Estimates from a network trained on simulations for known or invented materials (not simulated directly)

With ML-r2SCAN+rVV10, we obtain for monoclinic palladium sulfite (PdSO₃) [C2/m, monoclinic] a hole mass of 2.07 m_e.
Calculations on the Co(0001)/Ga₂O₃(112̄0) (corundum structure) interface with ML-r2SCAN+rVV10 with HSE06 band edges yield an electron barrier of 0.89 eV.
Calculations on tetragonal intermetallic MgPd₉Sn₂ [P4/mmm, tetragonal] with ML-DFT (r2SCAN) yield a formation energy of -0.47 eV/atom.
Calculations on tetragonal barium niobium rhodium arsenide (BaNbRhAs₂) [I4̄m2, tetragonal] with ML-hybrid DFT (HSE06) yield an estimated band gap of 0.00 eV.